Machine-learning estimates, not calculations

{"compound": "Si-I", "system": "complex of ruthenium at a silicon site and a Ni_i interstitial", "method": "surrogate HSE06", "remark": "shallow levels aren't counted", "E(0/-1) − E_VBM [eV]": 1.05}
{"compound": "wurtzite AlN", "system": "Be_Al-K_Al pair", "method": "ML-predicted HSE06", "remark": "shallow levels aren't counted", "energy of the -2/-3 transition above the valence band top [eV]": 2.94}